Task: estimate the ML-r2SCAN with HSE06 band edges result for NiBi2 deposited on GaSb(110) (remark: this method failed a lab check).
Answer: hole barrier 0.11 eV

Task: estimate the ML-DFT (r2SCAN) result for Ca2Zr2Mn12V6Ni13 (P4mm).
Answer: resistivity times mean free path 25.0 ×10⁻¹⁶ Ω m²

Task: estimate the ML-DFT (r2SCAN) result for Cu3Ni5 (I4/m, tetragonal).
Answer: transverse sound speed 2.94 km/s

Task: estimate the ML-DFT (r2SCAN) result for Si3B22C4 (Cm, monoclinic).
Answer: distance to the next conduction band 0.38 eV

Q: What does ML-DFT (r2SCAN) give for SrC2 (P-1)?
A: The minimum lattice thermal conductivity is 0.729 W/(m K).

Q: What does ML-r2SCAN+rVV10 give for ScY5Te6 (C2/m, monoclinic)?
A: The resistivity times mean free path is 15.1 ×10⁻¹⁶ Ω m².

Task: estimate the ML-DFT (r2SCAN) result for CuInSi2 (Pbam, orthorhombic).
Answer: states at the Fermi level 0.221 per eV per atom

Task: estimate the ML-DFT (r2SCAN) result for MgMo3S4(100) (P-1, triclinic).
Answer: estimated gap at face 1.30 eV

Q: What does ML-DFT (r2SCAN) give for Sc2Zr5In (Amm2)?
A: The colour CIELAB (L*) is 79.8.

Q: What does ML-DFT (r2SCAN) give for NiZrS2 (C2/m, monoclinic)?
A: The lead of parallel spins over the best other order is -5 meV per magnetic atom.

Q: What does ML-r2SCAN with HSE06's shift give for silicon aluminum oxynitride glass (Al/(Si+Al) = 0.3, N/(N+O) = 0.4) (remark: a learned potential made the glass; this method failed a lab check)?
A: The refractive index at 633 nm is 1.755.

Q: What does ML-DFT (r2SCAN) give for Ba4Al2MoRuO12 (Fm-3m, cubic)?
A: The net magnetic moment is 0.005 μB per atom.

Task: estimate the ML-r2SCAN+rVV10 result for Cu3In (P63/mmc, hexagonal).
Answer: cohesive energy 3.75 eV/atom

Task: estimate the ML-r2SCAN with HSE06's shift result for In0.69Ba0.21Hf0.1O1.45 glass (remark: a learned potential made the glass; this method failed a lab check).
Answer: refractive index at 633 nm 2.041

Q: What does ML-DFT (r2SCAN) give for Ti2PbO6 (P42/mnm)?
A: The cohesive energy with spin-orbit coupling is 5.62 eV/atom.

Task: estimate the ML-DFT (r2SCAN) result for FeNiZrZn (F-43m, cubic).
Answer: mean interband ε2 from 800 to 2500 nm 43.6

Q: What does ML-r2SCAN+rVV10 give for Rb4Sb2S5 (Cm, monoclinic)?
A: The formation energy with spin-orbit coupling is -1.04 eV/atom.

Task: estimate the ML-DFT (r2SCAN) result for YMgIr4 (F-43m, cubic).
Answer: reflectance (550 nm) 70.3 %

Task: estimate the ML-r2SCAN + spin-orbit coupling result for LaPS4 (P21/c, monoclinic).
Answer: r2SCAN gap with the coupling 2.67 eV

Q: What does ML-r2SCAN shifted to the HSE06 gap give for Sr2Mg11Tl9Si8O22F23 (P21)?
A: The direct absorption at 589 nm is 0.0 per μm.

Q: What does ML-r2SCAN+rVV10 give for Cu3AgPt2S10 (C2221, orthorhombic)?
A: The distance to the next conduction band of its spin is 0.04 eV.

Q: What does ML-DFT (r2SCAN) give for Ba6PtCuIn (P312, trigonal)?
A: The Debye temperature is 110 K.

Q: What does ML-DFT (r2SCAN) give for HfV4Mn5 (P4/mmm, tetragonal)?
A: The interband ε2 (2 eV) is 17.4.

Task: estimate the ML-r2SCAN+U result for AgCr(PSe4)2 (P-1, triclinic).
Answer: resistivity times mean free path along best axis 90 ×10⁻¹⁶ Ω m²

Q: What does ML-DFT (r2SCAN) give for Cs3YBiSb (Pbcm, orthorhombic)?
A: The volume is 50.5 Å³ per atom.

Q: What does ML-DFT (r2SCAN) give for Hf3GeO8 (I-42m, tetragonal)?
A: The hole mass (in the ab plane) is 2.33 m_e.

Task: estimate the ML-DFT (r2SCAN) result for PrPt3Be (P4mm, tetragonal).
Answer: zero point energy 31.2 meV/atom

Task: estimate the ML-DFT (r2SCAN) result for MgRh6Au3As (P-6m2, hexagonal).
Answer: interband ε2 (1.25 eV) 39.0

Task: estimate the ML-r2SCAN + spin-orbit coupling result for Y3In5O12 (Ia-3d, cubic).
Answer: valence spin splitting 0.00 meV

Task: estimate the ML-DFT (r2SCAN) result for Ca2Pd3Ga5 (Ibam, orthorhombic).
Answer: absorption of a small sphere in water (700 to 1350 nm) 4.40 μm²/μm³

Task: estimate the ML-DFT (r2SCAN) result for AgP3O6 (P63/mcm).
Answer: elastic constant (C11) 107 GPa

Q: What does ML-DFT (r2SCAN) give for Th4SnSiC2 (I212121)?
A: The resistivity times mean free path along worst axis is 53 ×10⁻¹⁶ Ω m².